According to ML-r2SCAN meta-GGA, a-Si₂₆.₅Mg₁₄.₉O₃₉.₈N₁₈.₇ (remark: a learned potential made the glass) has a predicted gap with tail states of 3.38 eV.

According to ML-r²SCAN+D3, amorphous gallium-silicon-arsenic-selenium-sulfur (7 at.% Ga, 6 at.% Si, 24 at.% As, 22 at.% Se and 41 at.% S) (remark: a learned potential made the glass) has a predicted gap without tail states of 1.88 eV.